These calculated values have been blurred a little, so none is exact.

The approximate DFT-r2SCAN number for the migration energy barrier Em parallel to the (0 0 1) plane of platinum interstitial migration in wurtzite gallium nitride (neutral charge state) is about 1.28 eV.
Here the migration barrier for 3D percolation for vanadium interstitial migration in diamond-cubic carbon (neutral charge state, unpaired electrons: 1) is given by approximate DFT-HSE06 as 1.77 eV.
Method: approximate DFT-HSE06; property: migration barrier for 3D percolation; structure: Sn migration by the interstitial mechanism in InP (F-43m, zinc-blende, charge +2); value: 0.37 eV.
For Al migration by the vacancy mechanism in MgO (Fm-3m, rock-salt, on Mg's site, paired with a vacancy of Mg, charge -1), the migration barrier for 3D percolation expected from approximate DFT-HSE06 is 2.38 eV.
Note on nitrogen interstitial migration in rock-salt magnesium oxide (1+ charge state, unpaired electrons: 2): migration barrier for 3D percolation with approximate DFT-HSE06 is 2.85 eV.
